Estimated by a model fitted to DFT

Calculations on the Fd-3m LuIr2 (111)/P3121 Te (10-10) interface with ML-estimated r2SCAN+rVV10 (remark: this method failed a lab check: work of separation) yield a work of separation (WoS) of 2.65 J/m².